Surrogate-model predictions

When a nearest-neighbor pair of an extra, interstitial O atom and Y substituting for Hf in HfZrO4 (space group Pc) (an ordered alloy) is calculated with ML-HSE06, the pair binding energy (Y_Hf(-1) + O_i(-2) → Y_Hf–O_i(-3)) is 0.11 eV.